Estimated by a model fitted to DFT

When the La_Ti-Zn_Sr pair in antiferrodistortive SrTiO3 is calculated with ML-predicted HSE06, the binding energy (positive if they attract) (between neutral defects) is 0.62 eV.